Estimated by a model fitted to DFT

According to estimated r²SCAN, diffusion of the As<sub>C</sub>-Vac<sub>C</sub> complex in 3C-SiC (1- charge state) has a migration barrier of 4.38 eV.

According to estimated r²SCAN, interstitial cobalt (Co<sub>i</sub>) diffusion in monoclinic ZrO<sub>2</sub> (2+ charge state) has a migration barrier of 3.16 eV.

At the ML-predicted HSE06 level, the chromium-fluorine pair (Cr<sub>i</sub>–F<sub>As</sub>) in ZB GaAs shows a binding energy for F<sub>As</sub><sup>0</sup> + Cr<sub>i</sub><sup>0</sup> → (F<sub>As</sub>–Cr<sub>i</sub>)<sup>0</sup> (positive = bound) of 1.29 eV.

According to ML-estimated HSE06, the tin-gallium pair (Sn<sub>Zn</sub>–Ga<sub>Zn</sub>) in wurtzite ZnO has a binding energy for Ga<sub>Zn</sub><sup>1+</sup> + Sn<sub>Zn</sub><sup>2+</sup> → (Ga<sub>Zn</sub>–Sn<sub>Zn</sub>)<sup>3+</sup> (positive = bound) of -0.85 eV.

At the estimated HSE06 level, the oxygen-carbon pair (O<sub>i</sub>–C<sub>i</sub>) in zinc-blende SiGe in F-43m (alloy with ordered site occupancy) (remark: shallow levels aren't counted) shows an acceptor level (0/1−) above E<sub>v</sub> of 1.09 eV.

At the ML-predicted HSE06 level, a vacancy of N next to interstitial Li in wurtzite GaN in P63mc shows a binding energy for Fermi energy at mid-gap (positive = bound) of -0.19 eV.

At the ML-r²SCAN level, Sb migration by the interstitial mechanism in YF3 in Pnma (orthorhombic, charge +3) shows a migration barrier of 1.64 eV.

At the ML-predicted r²SCAN level, interstitial boron (B<sub>i</sub>) diffusion in α-quartz SiO<sub>2</sub> (neutral charge state) shows a migration barrier of 2.02 eV.

At the estimated HSE06 level, Zr on Ge's site next to interstitial Cr in rutile GeO2 in P42/mnm shows a binding energy for Fermi energy at the conduction band edge (positive = bound) of 0.37 eV.

According to estimated HSE06, the vacancy-bromine pair (Vac<sub>S</sub>–Br<sub>S</sub>) in cubic ZnS has a binding energy for Br<sub>S</sub><sup>1-</sup> + Vac<sub>S</sub><sup>0</sup> → (Br<sub>S</sub>–Vac<sub>S</sub>)<sup>1-</sup> (positive = bound) of 1.02 eV.

According to surrogate HSE06, Al on Si's site next to Fe on Si's site in ZrSiO4 in I41/amd (remark: shallow levels aren't counted) has a donor level (1+/0) above E<sub>v</sub> of 0.5 eV.

At the ML-predicted HSE06 level, Ba on Ga's site next to Ti on Ga's site in β-Ga2O3 in C2/m shows a binding energy for Ba<sub>Ga</sub><sup>1-</sup> + Ti<sub>Ga</sub><sup>1+</sup> → (Ba<sub>Ga</sub>–Ti<sub>Ga</sub>)<sup>0</sup> (positive = bound) of 0.72 eV.

According to surrogate HSE06, the fluorine-cobalt pair (F<sub>i</sub>–Co<sub>i</sub>) in monoclinic HfO<sub>2</sub> in P2<sub>1</sub>/c has a binding energy for Co<sub>i</sub><sup>3+</sup> + F<sub>i</sub><sup>1-</sup> → (Co<sub>i</sub>–F<sub>i</sub>)<sup>2+</sup> (positive = bound) of 1.16 eV.

According to ML-estimated r²SCAN, interstitial manganese (Mn<sub>i</sub>) diffusion in ordered ferroelectric HfZrO<sub>4</sub> (2+ charge state) has a migration barrier of 2.43 eV.

At the ML-predicted HSE06 level, Se on N's site next to Sn on Al's site in wurtzite AlN in P63mc shows a binding energy for Se<sub>N</sub><sup>1+</sup> + Sn<sub>Al</sub><sup>1-</sup> → (Se<sub>N</sub>–Sn<sub>Al</sub>)<sup>0</sup> (positive = bound) of 1.18 eV.

According to estimated HSE06, the vacancy-chlorine pair (Vac<sub>C</sub>–Cl<sub>C</sub>) in cubic diamond (C) (remark: shallow levels aren't counted) has a donor level (1+/0) above E<sub>v</sub> of 2.67 eV.

According to surrogate HSE06, Ag on Mo's site next to F on S's site in 2H-MoS2 in P63/mmc has a binding energy for Ag<sub>Mo</sub><sup>1-</sup> + F<sub>S</sub><sup>1+</sup> → (Ag<sub>Mo</sub>–F<sub>S</sub>)<sup>0</sup> (positive = bound) of 1.58 eV.

At the ML-predicted HSE06 level, the hydrogen-calcium pair (H<sub>i</sub>–Ca<sub>In</sub>) in cubic In<sub>2</sub>O<sub>3</sub> shows a binding energy for neutral defects (positive = bound) of 2.73 eV.

According to surrogate r²SCAN, diffusion of the B<sub>Sc</sub>-Vac<sub>Sc</sub> complex in bixbyite Sc<sub>2</sub>O<sub>3</sub> (3- charge state) has a migration barrier of 2.14 eV.

According to surrogate HSE06, the iron-sodium pair (Fe<sub>i</sub>–Na<sub>Mg</sub>) in MgO in Fm-3m (remark: shallow levels aren't counted) has a donor level (1+/0) above E<sub>v</sub> of 3.16 eV.

According to surrogate r²SCAN, N migration by the interstitial mechanism in Al2O3 in C2/m (θ-phase, charge +3) has a migration barrier of 1.21 eV.

At the ML-HSE06 level, the phosphorus-niobium pair (P<sub>Si</sub>–Nb<sub>Si</sub>) in β-Si<sub>3</sub>N<sub>4</sub> (remark: shallow levels aren't counted) shows a donor level (1+/0) below E<sub>c</sub> of 2.5 eV.

According to surrogate HSE06, a defect pair of a Zn-on-B substitution and a Nb-on-B substitution in zinc-blende boron nitride has a binding energy for Nb<sub>B</sub><sup>1+</sup> + Zn<sub>B</sub><sup>1-</sup> → (Nb<sub>B</sub>–Zn<sub>B</sub>)<sup>0</sup> (positive = bound) of 1.05 eV.

At the estimated r²SCAN level, diffusion of the S<sub>Te</sub>-Vac<sub>Te</sub> complex in zinc-blende CdTe (2+ charge state) shows a migration barrier of 1.16 eV.